Estimated by a model fitted to DFT

Formula; Symmetry; System; Functional; Remark; Result
wurtzite ZnO; -; As substituting for O and the H interstitial side by side; ML-estimated HSE06; shallow levels aren't counted; position of the +2/+1 level above the VBM 0.38 eV
sapphire (Al2O3); -; nearest-neighbor pair of a Be interstitial and a Sn_Al substitution; ML-estimated HSE06; -; fixed-charge binding energy (q = +3) -0.87 eV
4H-SiC; P63mc; pair made of Ge on the Si site and vanadium in an interstitial position; ML-predicted HSE06; -; binding energy (positive if they attract) (Ge_Si(0) + vanadium_i(+2) → Ge_Si–vanadium_i(+2)) 0 eV
rutile SnO2; -; Y_Sn substitution beside Mn in place of one Sn atom; ML-estimated HSE06; -; fixed-charge binding energy for Mn_Sn(+2) + Y_Sn(0) → Mn_Sn–Y_Sn(+2) 0.97 eV
β-Si3N4; -; Sn_Si-Zr_Si complex; estimated HSE06; -; complex binding energy for total charge -2 0.48 eV
garnet Y3Al5O12; -; Sc(i) [+3]; estimated HSE06; -; migration energy 1.12 eV
wurtzite AlN; -; nearest-neighbour pair of Zr on the Al sublattice and one O atom in place of a host N atom; ML-HSE06; -; complex binding energy with E_F at mid-gap -0.6 eV
α-GaN; -; interstitial fluorine next to a Li_i interstitial; ML-predicted HSE06; -; binding energy of the neutral pair 3.43 eV
Hf0.5Zr0.5O2 in hafnia's polar orthorhombic form, with Hf and Zr in alternate (001) planes; -; nearest-neighbour pair of the Y_Zr substitutional defect and a single P atom replacing O; ML-estimated HSE06; shallow levels aren't counted; energy of the +6/+4 transition above the valence band top 1.52 eV
GaSb; -; La_Ga bound to a nearest-neighbour Ga vacancy carrying total charge -1, zinc-blende; surrogate HSE06; -; migration enthalpy 2.22 eV
2H-MoS2; P63/mmc; single Ta atom replacing Mo and Sn at a site normally held by Mo side by side; ML-HSE06; -; complex binding energy for total charge -2 -0.44 eV
BN; F-43m; Al_B substitution next to an O interstitial; ML-estimated HSE06; shallow levels aren't counted; transition level above valence band (0/-2) 3.99 eV
monoclinic ZrO2; -; Cl on O's site next to interstitial Na; surrogate HSE06; shallow levels aren't counted; transition level above valence band (+4/+2) 0.41 eV
monoclinic HfO2; P21/c; C at a Hf site next to a Si atom occupying a Hf site; ML-HSE06; shallow levels aren't counted; location of ε(-4/-5) above the valence band edge 5.4 eV
zinc-blende AlAs; -; C_As-Cu_i pair; ML-HSE06; -; equilibrium binding energy at mid-gap 0.64 eV
monoclinic Ga2O3; -; missing oxygen atom next to a lithium interstitial; ML-estimated HSE06; shallow levels aren't counted; +3/+1 ionization level above the VBM 2.39 eV
WSe2; -; interstitial Si atoms carrying total charge +2, bulk 2H; ML-HSE06; -; hopping barrier for long-range diffusion 1.33 eV
α-quartz SiO2; P3221; complex of magnesium on the silicon site and interstitial oxygen; ML-estimated HSE06; shallow levels aren't counted; transition level above valence band (-2/-4) 5.87 eV
cubic Y2O3; -; one O atom in an interstitial position in the first coordination shell of an extra Be atom between lattice sites; ML-estimated HSE06; -; stabilization energy of the pair in Be_i(+2) + O_i(0) → Be_i–O_i(+2) 0.15 eV
hafnon, HfSiO4; -; N replacing an O atom beside Mg in place of one Hf atom; ML-predicted HSE06; shallow levels aren't counted; +4/+3 level, VBM-referenced 0.32 eV
C; Fd-3m; Fe migration by the interstitial mechanism, diamond-cubic, charge +2; surrogate r2SCAN; -; rate-limiting migration barrier 2.24 eV
GaP; F-43m; Sn interstitial in charge state 0, zinc-blende; ML-predicted HSE06; -; migration barrier 0.82 eV
zinc-blende GaAs; -; Re on the Ga site next to a Mn interstitial; ML-predicted HSE06; -; binding energy (positive if they attract) (Re_Ga(0) + Mn_i(0) → Re_Ga–Mn_i(0)) 0.72 eV
rutile GeO2; -; Sb interstitial with charge +3; estimated r2SCAN; -; migration barrier 1.93 eV